Estimated by a model fitted to DFT

baddeleyite-type HfO2, nearest-neighbor pair of Ni replacing a Hf atom and C at an O site by ML-predicted HSE06 (remark: shallow levels aren't counted) -> +4/+2 level relative to the VBM 2.12 eV